Values estimated by a neural network for materials that may not exist:

Task: estimate the ML-r2SCAN+rVV10 with HSE06 band edges result for the CoSi(111)/PtS(100) contact (remark: this method failed a lab check).
Answer: n-type Schottky barrier 0.84 eV

Task: estimate the ML-HSE06 result for Bi2HfTaO7Cl (space group P-1).
Answer: ΔEf -2.31 eV atom⁻¹